| Crystal | Symmetry | Method | Reflectivity at 650 nm [%] |
|---|---|---|---|
| CaZrPd4Ge2 | No. 166 | ML-r2SCAN | 44.9 |
| La2Ir3BaSn4 | No. 115 | ML-r2SCAN | 49.1 |
| Ta2Be3Mn3 | No. 47 | ML-r2SCAN | 54.2 |
| Ca3Co11Si6Ru6Pt6 | No. 65 | ML-r2SCAN | 58.0 |
| Y4In5Si6Rh16 | No. 123 | ML-r2SCAN | 54.2 |
| Ba2PdGa2 | No. 12 | ML-r2SCAN | 57.4 |
| Sr3Rh7Ag2 | R-3m | ML-r2SCAN | 67.4 |
| ZnV5Mo6 | No. 71 | ML-r2SCAN | 61.6 |
| Ba3Ga3Si12B2W2 | No. 174 | ML-r2SCAN | 49.2 |
| Ba2SnTe2 | No. 127 | ML-r²SCAN+rVV10 | 30.4 |
| ordered IrSn0.5Ge0.5 | No. 59 | ML-r2SCAN | 55.0 |
| WGa2Si | No. 14 | ML-r2SCAN | 47.3 |
| niobium monophosphide | No. 194 | ML-r2SCAN | 54.2 |
| Ba2Al5Co4Pd5Pt | No. 216 | ML-r2SCAN | 58.2 |
| Pd4Rh | I4/m | ML-r2SCAN | 74.7 |
| Ni2Rh4Pt2Th | No. 139 | ML-r2SCAN | 65.8 |